Estimated by a model fitted to DFT

1. NbSe$_{2}$(0001) grown on CaO$_{2}$H$_{2}$(0001): ML-estimated r2SCAN+rVV10 (remark: this method failed a lab check: work of separation) interfacial work of separation 0.4 J/m²
2. CaAg(010) grown on cubic CdS(111)A: ML-estimated r2SCAN+rVV10 (remark: this method failed a lab check: work of separation) interfacial work of separation 1.5 J/m²
3. Fm-3m NdSe(100) on Im-3m Fe(110): ML-estimated r2SCAN+rVV10 interfacial work of separation 2.2 J/m²
4. Sn(100) grown on RuB$_{2}$(110): ML-estimated r2SCAN+rVV10 interfacial work of separation 1.7 J/m²
5. P4/mmm NbIr(101) on Pmmn RuB2(001): ML-estimated r2SCAN+rVV10 interfacial work of separation 5.1 J/m²
6. Ni(111) in contact with monoclinic tungsten trioxide-type WO$_{3}$(001): ML-estimated r2SCAN+rVV10 (remark: this method failed a lab check: a work of adhesion's change between two substrates) interfacial work of separation 0.9 J/m²
7. PtTe(0001) grown on Hf(10$\bar{1}$0): ML-estimated r2SCAN+rVV10 interfacial work of separation 2.3 J/m²
8. Fm-3m CoSi2(110) on I-42d CuBS2(101): ML-estimated r2SCAN+rVV10 (remark: this method failed a lab check: work of separation) interfacial work of separation 1.9 J/m²
9. Au(100) grown on YH$_{2}$(111): ML-estimated r2SCAN+rVV10 interfacial work of separation 2.2 J/m²
10. Ti$_{3}$AlN(100) grown on Ca$_{4}$As$_{2}$O(001): ML-estimated r2SCAN+rVV10 (remark: this method failed a lab check: work of separation) interfacial work of separation 1.1 J/m²
11. Ru(10$\bar{1}$1) grown on Ca$_{2}$ZnN$_{2}$(001): ML-estimated r2SCAN+rVV10 (remark: this method failed a lab check: work of separation) interfacial work of separation 1.9 J/m²
12. Pd$_{20}$Te$_{7}$(11$\bar{2}$0) grown on Ta$_{2}$Ni(211): ML-estimated r2SCAN+rVV10 interfacial work of separation 4.2 J/m²
13. WB(001) grown on Sr$_{3}$Ti$_{2}$O$_{7}$(001): ML-estimated r2SCAN+rVV10 (remark: this method failed a lab check: work of separation) interfacial work of separation 1.1 J/m²
14. RuAl(100) grown on YTaO$_{4}$(010): ML-estimated r2SCAN+rVV10 (remark: this method failed a lab check: work of separation) interfacial work of separation 1.4 J/m²
15. SrPd$_{2}$(100) grown on ScVO$_{4}$(101): ML-estimated r2SCAN+rVV10 (remark: this method failed a lab check: work of separation) interfacial work of separation 1.8 J/m²
16. SrCaSi(100) grown on CuBS$_{2}$(103): ML-estimated r2SCAN+rVV10 interfacial work of separation 1.3 J/m²
17. LiTl(110) grown on Fe(111): ML-estimated r2SCAN+rVV10 interfacial work of separation 2.3 J/m²
18. Ta$_{2}$B(001) grown on VNi$_{3}$(001): ML-estimated r2SCAN+rVV10 interfacial work of separation 6.1 J/m²
19. SrCN$_{2}$(01$\bar{1}$2) grown on Ba$_{2}$ZnO$_{3}$(001): ML-estimated r2SCAN+rVV10 interfacial work of separation 0.9 J/m²
20. Fe(110) in contact with Fe2P-type Pd$_{2}$Si(11$\bar{2}$1): ML-estimated r2SCAN+rVV10 (remark: this method has passed no lab check, and failed one on pairs that react) interfacial work of separation 3.9 J/m²
21. SrBiO$_{3}$(011) grown on CsCl(110): ML-estimated r2SCAN+rVV10 interfacial work of separation 0.4 J/m²
22. Cs$_{2}$HgO$_{2}$(001) grown on cubic PbTiO$_{3}$(100): ML-estimated r2SCAN+rVV10 interfacial work of separation 0.4 J/m²
23. SrPd$_{2}$(111) grown on monoclinic MoO$_{2}$(10$\bar{1}$): ML-estimated r2SCAN+rVV10 interfacial work of separation 1.9 J/m²
24. Pt$_{2}$Si$_{3}$(0001) grown on V$_{2}$GaC(0001): ML-estimated r2SCAN+rVV10 interfacial work of separation 4.2 J/m²